# Neural-network predictions for known or invented materials

In0.625Ga0.375As/GaSb on InP(001) | ML-HSE06+SOC (remark: this method failed a lab check) | electron barrier from the first layer into the second 0.94 eV
In0.625Ga0.375As0.625Sb0.375/ZnTe heterojunction, pseudomorphic on In0.55Ga0.45As(001) | ML-HSE06+SOC (remark: this method failed a lab check) | electron barrier from the first layer into the second 1.24 eV
InxGa1−xAs (x = 0.3125)/ZnSe heterojunction, pseudomorphic on GaAs(001) | ML-HSE06+SOC (remark: this method failed a lab check) | electron barrier from the first layer into the second 0.42 eV
Hg0.5625Cd0.4375S0.625Se0.375/In0.3125Ga0.6875As on InP(001) | ML-HSE06+SOC (remark: this method failed a lab check) | electron barrier from the first layer into the second 0.52 eV
InxGa1−xP (x = 0.5)/GaAs1−xPx (x = 0.25) heterojunction, pseudomorphic on GaAs(001) | ML-HSE06+SOC (remark: this method failed a lab check) | electron barrier from the first layer into the second -0.04 eV
AlAs0.375Sb0.625/Hg0.1875Cd0.8125S0.8125Te0.1875 on InP(110) | ML-HSE06+SOC (remark: this method failed a lab check) | electron barrier from the first layer into the second -0.99 eV
In0.9375Ga0.0625P/In0.125Al0.875Sb on GaSb(110) | ML-HSE06+SOC (remark: this method failed a lab check) | electron barrier from the first layer into the second 1.13 eV
In0.8125Al0.1875As0.0625P0.9375/InP heterojunction, pseudomorphic on InAs(001) | ML-HSE06+SOC (remark: this method failed a lab check) | electron barrier from the first layer into the second -0.18 eV
HgxCd1−xS (x = 0.375)/GaAs1−xSbx (x = 0.9375) heterojunction, pseudomorphic on InP(001) | ML-HSE06+SOC (remark: this method failed a lab check) | electron barrier from the first layer into the second 1.04 eV
AlxGa1−xAs (x = 0.4375)/InP heterojunction, pseudomorphic on InP(001) | ML-HSE06+SOC (remark: this method failed a lab check) | electron barrier from the first layer into the second -0.34 eV
AlxGa1−xAs (x = 0.125)/In0.25Al0.75As0.9375P0.0625 heterojunction, pseudomorphic on GaAs(001) | ML-HSE06+SOC (remark: this method failed a lab check) | electron barrier from the first layer into the second 0.08 eV
In0.5Ga0.5As0.0625Sb0.9375/In0.875Al0.125As0.75Sb0.25 heterojunction, pseudomorphic on In0.125Al0.875Sb(001) | ML-HSE06+SOC (remark: this method failed a lab check) | electron barrier from the first layer into the second -0.44 eV
In0.5625Ga0.4375Sb/In0.1875Al0.6875Ga0.125Sb on In0.25Al0.75Sb(001) | ML-HSE06+SOC (remark: this method failed a lab check) | electron barrier from the first layer into the second 0.75 eV
InP/InxAl1−xAs (x = 0.5) heterojunction, pseudomorphic on In0.35Ga0.65As(001) | ML-HSE06+SOC (remark: this method failed a lab check) | electron barrier from the first layer into the second 0.25 eV
AlxGa1−xSb (x = 0.9375)/In0.4375Al0.25Ga0.3125As0.4375Sb0.5625 heterojunction, pseudomorphic on AlSb(001) | ML-HSE06+SOC (remark: this method failed a lab check) | electron barrier from the first layer into the second -0.80 eV
Ge/GaAs0.625P0.375 on GaAs0.375Sb0.625(001) | ML-HSE06+SOC (remark: this method failed a lab check) | electron barrier from the first layer into the second 0.26 eV
In0.625Al0.375As0.3125P0.6875/Zn0.8125Cd0.1875S0.75Te0.25 on GaAs(110) | ML-HSE06+SOC (remark: this method failed a lab check) | electron barrier from the first layer into the second -0.19 eV
CdTe/Hg0.6875Cd0.125Mg0.1875S0.0625Te0.9375 heterojunction, pseudomorphic on CdTe(001) | ML-HSE06+SOC (remark: this method failed a lab check) | electron barrier from the first layer into the second -0.71 eV
GaAs1−xSbx (x = 0.25)/GaAs1−xPx (x = 0.125) heterojunction, pseudomorphic on GaAs(001) | ML-HSE06+SOC (remark: this method failed a lab check) | electron barrier from the first layer into the second 0.04 eV
InAs1−xPx (x = 0.75)/Al0.9375Ga0.0625As0.5625Sb0.4375 heterojunction, pseudomorphic on GaAs(001) | ML-HSE06+SOC (remark: this method failed a lab check) | electron barrier from the first layer into the second 0.39 eV
In0.125Ga0.875As0.125Sb0.875/In0.875Al0.125As0.5625Sb0.4375 on InAs(001) | ML-HSE06+SOC (remark: this method failed a lab check) | electron barrier from the first layer into the second -0.32 eV
Zn0.6875Cd0.3125S0.3125Se0.6875/Ge heterojunction, pseudomorphic on Ge(110) | ML-HSE06+SOC (remark: this method failed a lab check) | electron barrier from the first layer into the second 0.15 eV
AlAs1−xSbx (x = 0.875)/In0.25Al0.6875Ga0.0625As heterojunction, pseudomorphic on InAs(001) | ML-HSE06+SOC (remark: this method failed a lab check) | electron barrier from the first layer into the second -0.50 eV
AlxGa1−xSb (x = 0.125)/In0.8125Al0.1875As0.75Sb0.25 heterojunction, pseudomorphic on AlAs0.4375Sb0.5625(001) | ML-HSE06+SOC (remark: this method failed a lab check) | electron barrier from the first layer into the second -0.77 eV
CdxMg1−xS (x = 0.3125)/InxGa1−xAs (x = 0.0625) heterojunction, pseudomorphic on GaAs(110) | ML-HSE06+SOC (remark: this method failed a lab check) | electron barrier from the first layer into the second -0.18 eV
In0.375Al0.625As0.9375Sb0.0625/Al0.75Ga0.25As on GaAs(001) | ML-HSE06+SOC (remark: this method failed a lab check) | electron barrier from the first layer into the second 0.05 eV
GaP/GaAs1−xPx (x = 0.6875) heterojunction, pseudomorphic on GaAs(110) | ML-HSE06+SOC (remark: this method failed a lab check) | electron barrier from the first layer into the second 0.07 eV
GaAs0.125Sb0.875/GaAs on Ge(110) | ML-HSE06+SOC (remark: this method failed a lab check) | electron barrier from the first layer into the second 0.06 eV
Si0.4375Ge0.53125Sn0.03125/Si1−xGex (x = 0.25) heterojunction, pseudomorphic on Si0.5Ge0.5(001) | ML-HSE06+SOC (remark: this method failed a lab check) | electron barrier from the first layer into the second -0.28 eV
InxAl1−xAs (x = 0.5)/AlP1−xSbx (x = 0.0625) heterojunction, pseudomorphic on InP(001) | ML-HSE06+SOC (remark: this method failed a lab check) | electron barrier from the first layer into the second -0.26 eV
GaSb/In0.0625Al0.9375As on GaAs(110) | ML-HSE06+SOC (remark: this method failed a lab check) | electron barrier from the first layer into the second 0.14 eV
Zn0.6875Cd0.3125Te/CdTe on CdSe0.5Te0.5(110) | ML-HSE06+SOC (remark: this method failed a lab check) | electron barrier from the first layer into the second -0.13 eV